Within ML-r2SCAN on a learned potential's paths, vacancy-mediated gadolinium self-diffusion in Gd2Sn2S7 (space group Fd-3m, cubic) (ion charge: 3, path: the easiest) is found to have a barrier height for migration of 1.78 eV. Within ML-r2SCAN on a learned potential's paths, vacancy-mediated gallium self-diffusion in Mo3Ga8 (space group C2/m, monoclinic) (path: the easiest) is found to have a barrier height for migration of 0.68 eV. Within ML-r2SCAN on a learned potential's paths, vacancy-mediated gallium self-diffusion in Ga2Au (space group I4/mmm, tetragonal) (path: the easiest) is found to have a barrier height for migration of 0.32 eV. Within ML-r2SCAN+rVV10 on a learned potential's paths, oxygen interstitial migration in CdZnO2 (space group P-4m2, tetragonal) (path: the easiest) is found to have a barrier height for migration of 1.02 eV. Cobalt interstitial migration in V4Co5 (space group I4/mmm, tetragonal) (path: the easiest) was studied in ML-r2SCAN on a learned potential's paths, where its barrier height for migration equals 0.32 eV. Within ML-r2SCAN on a learned potential's paths, Zn migration by the interstitial mechanism in Lu2Zn2O5 (space group C2/m) (charge: 2, path: the easiest) is found to have a barrier height for migration of 0.51 eV. Vacancy-mediated oxygen self-diffusion in Hf2ONCl2 (space group Imma, orthorhombic) (path: the easiest) was studied in ML-r2SCAN on a learned potential's paths, where its barrier height for migration equals 1.54 eV. Selenium interstitial migration in Y2SnSe (space group Cmcm, orthorhombic) (path: the easiest) was studied in ML-r2SCAN on a learned potential's paths, where its barrier height for migration equals 0.76 eV. Within ML-r2SCAN on a learned potential's paths, vacancy-mediated carbon self-diffusion in Mn3C2 (space group Pnma, orthorhombic) (path: the easiest) is found to have a barrier height for migration of 1.49 eV. Iridium interstitial migration in Y6Al2IrW4C4 (space group Cm, monoclinic) (path: the easiest) was studied in ML-r2SCAN on a learned potential's paths, where its barrier height for migration equals 1.01 eV. Vacancy-mediated barium self-diffusion in BaAgCr2O8 (space group P-1, triclinic) (ion charge: 2, path: the easiest) was studied in ML-r2SCAN on a learned potential's paths, where its barrier height for migration equals 1.63 eV. Ruthenium interstitial migration in Li7Mg6Sn29Ru7Pt2 (space group Imm2, orthorhombic) (path: the easiest) was studied in ML-r2SCAN on a learned potential's paths, where its barrier height for migration equals 1.15 eV.